Surrogate-model predictions

{"compound": "θ-alumina", "system": "Va_Al-mediated Nb_Al diffusion, 2- charge state", "method": "surrogate HSE06", "migration barrier [eV]": 2.81}
{"compound": "hexagonal gallium nitride", "system": "Y–P defect pair (Y_Ga–P_N)", "method": "surrogate HSE06", "remark": "shallow levels aren't counted", "transition level below conduction band (+4/+1) [eV]": 3.07}
{"compound": "α-calcium fluoride", "system": "Li–Sn defect pair (Li_i–Sn_Ca)", "method": "ML-predicted HSE06", "remark": "shallow levels aren't counted", "transition level above valence band (-1/-3) [eV]": 9.25}
{"compound": "ferroelectric orthorhombic hafnium oxide", "system": "S–F defect pair (S_O–F_O)", "method": "ML-estimated HSE06", "binding energy (positive if they attract) (F_O(+1) + S_O(+6) → F_O–S_O(+7)) [eV]": -0.84}